formula	functional	remark	static dielectric constant
amorphous Zr0.49Nb0.27Si0.2Hf0.04O1.16N0.65	ML-r2SCAN meta-GGA	a learned potential made the glass	23
amorphous GeO2–HfO2–SiO2 (57 mol% GeO2, 37 mol% HfO2, 6 mol% SiO2)	ML-r2SCAN meta-GGA	a learned potential made the glass	10
amorphous Hf72Sn13In11Al4 oxide	ML-r2SCAN meta-GGA	a learned potential made the glass	18
amorphous Hf0.44Ca0.21Al0.2B0.15O1.02N0.4	ML-r2SCAN meta-GGA	a learned potential made the glass	15
amorphous HfO2–SrO–Bi2O3 (42.6 mol% HfO2, 39.1 mol% SrO, 18.3 mol% Bi2O3)	ML-r2SCAN meta-GGA	a learned potential made the glass	18
amorphous SiO2–ZrO2–Al2O3 (49.2 mol% SiO2, 43.9 mol% ZrO2, 7 mol% Al2O3)	ML-r2SCAN meta-GGA	a learned potential made the glass	10
amorphous Co79Ga21 oxide	ML-r2SCAN meta-GGA	a learned potential made the glass	13
amorphous Si0.74La0.26O1.55N0.21	ML-r2SCAN meta-GGA	a learned potential made the glass	9
amorphous Ge27Te36S37 (at.%)	ML-r2SCAN meta-GGA	a learned potential made the glass	13
amorphous Si58N42 at 2.782 g/cm³	ML-r2SCAN meta-GGA	a learned potential made the glass	12
amorphous La79Si15Co6 oxide	ML-r2SCAN meta-GGA	a learned potential made the glass	23
amorphous TiO2–Y2O3–SiO2 (77.8 mol% TiO2, 11.1 mol% Y2O3, 11.1 mol% SiO2)	ML-r2SCAN meta-GGA	a learned potential made the glass	24
amorphous ZnO–Al2O3–SnO2–ZrO2 (60.6 mol% ZnO, 14.3 mol% Al2O3, 18.3 mol% SnO2, 6.9 mol% ZrO2)	ML-r2SCAN meta-GGA	a learned potential made the glass	13
amorphous Nb2O5–HfO2 (57.5 mol% Nb2O5, 42.5 mol% HfO2)	ML-r2SCAN meta-GGA	a learned potential made the glass	21
amorphous La2O3–Al2O3–HfO2–SiO2 (33.3 mol% La2O3, 21.7 mol% Al2O3, 37.2 mol% HfO2, 7.8 mol% SiO2)	ML-r2SCAN meta-GGA	a learned potential made the glass	18
amorphous Si0.73Al0.27O1.47N0.26	ML-r2SCAN meta-GGA	a learned potential made the glass	5.4
amorphous Al2O3–SiO2–P2O5 (32.6 mol% Al2O3, 61.1 mol% SiO2, 6.2 mol% P2O5)	ML-r2SCAN meta-GGA	a learned potential made the glass	5.3
amorphous Ge46Sb8Te13S33 (at.%)	ML-r2SCAN meta-GGA	a learned potential made the glass	23
amorphous CaO-SrO-PbO (molar ratio 81:13:6)	ML-r2SCAN meta-GGA	a learned potential made the glass	15
amorphous Sr23Sb38Se39 (at.%)	ML-r2SCAN meta-GGA	a learned potential made the glass	26
amorphous Ti50Ta25Co14La11 oxide	ML-r2SCAN meta-GGA	a learned potential made the glass	24
amorphous Hf94Tb6 oxide	ML-r2SCAN meta-GGA	a learned potential made the glass	19
amorphous In79Ge16Zn5 oxide	ML-r2SCAN meta-GGA	a learned potential made the glass	15
amorphous Ge53Sb21Se26 (at.%)	ML-r2SCAN meta-GGA	a learned potential made the glass	26